- NaBiTeSe [P6_3mc, #186]: ML-r2SCAN+rVV10 effective mass of electrons in the (001) plane 0.14 m_e
- CsUVS6 [P312, #149]: ML-r2SCAN+rVV10 effective mass of electrons in the (001) plane 12 m_e
- MgZrMn2S2O4 [I4_1/amd, #141]: ML-DFT-r2SCAN effective mass of electrons in the (001) plane 0.5 m_e
- CaIn2TiO6 [R3, #146]: ML-DFT-r2SCAN effective mass of electrons in the (001) plane 0.5 m_e
- ordered NbBr1.5Cl1.5 [P-62m, #189]: ML-r2SCAN+rVV10 effective mass of electrons in the (001) plane 10 m_e
- Ba2Mg2CuBi3 [P6_3/mmc, #194]: ML-DFT-r2SCAN effective mass of electrons in the (001) plane 0.24 m_e
- RbTl(SH)2 [I4/m, #87]: ML-r2SCAN+rVV10 effective mass of electrons in the (001) plane 0.4 m_e
- Ra4Sb2S [I-42d]: ML-r2SCAN+rVV10 effective mass of electrons in the (001) plane 0.4 m_e
- Ga2O2(CN2) [P-3m1, #164]: ML-DFT-r2SCAN effective mass of electrons in the (001) plane 0.4 m_e
- Sr(SeH)Br [P6_3mc, #186]: ML-r2SCAN+rVV10 effective mass of electrons in the (001) plane 0.4 m_e
- Cs3K3HgF8 [R-3m, #166]: ML-DFT-r2SCAN effective mass of electrons in the (001) plane 0.8 m_e
- BaZn3S4 [P6_3/mmc, #194]: ML-r2SCAN+rVV10 effective mass of electrons in the (001) plane 0.3 m_e
- LaAlWO6 [P312, #149]: ML-DFT-r2SCAN effective mass of electrons in the (001) plane 1.3 m_e
- Tl2IrF6 [P-3m1, #164]: ML-DFT-r2SCAN effective mass of electrons in the (001) plane 22 m_e
- FrRbSeS [P3m1]: ML-r2SCAN+rVV10 effective mass of electrons in the (001) plane 0.9 m_e
- La2ScCrO6 [R-3, #148]: ML-r2SCAN+U effective mass of electrons in the (001) plane 1.9 m_e